Estimates, from a fitted model

Columns: ML-estimated Debye temperature [K]; ML-estimated Young's modulus E [GPa]
NaLiEuH₄ 388 56
Pnma AsTiCo 483 240
Ir₀.₁₇₄B₀.₄₀₆Rh₀.₃₆Se₂ 232 69
Cu₅Al₃ 389 140
Si₃Cr 772 320
Nb5MgGe2 368 220
Ca0.2Eu0.8Mg2Sb2 244 65
Fm3̄m CoIr₇ 396 490
AgGa₂ 227 61
Tl₂Pd₃S₄ 168 36
Ce0.9Y0.1 136 33
Ba₂LuMoO₆ 422 200
Cr₂SnC 374 160
Tm3Zn4Ge4 303 120
FeIrPb 199 110
Mo1.1Pt0.9 392 360